Estimates for ideal, clean interfaces

compound  method  remark  work of separation [J/m²]
PtCoO2 (01-12) covered by TiTc (110)  ML-r2SCAN+rVV10  -  3.84
CaMg2Bi2 (0001) covered by Mo (110)  ML-r2SCAN+rVV10  this method failed a lab check: work of separation  1.89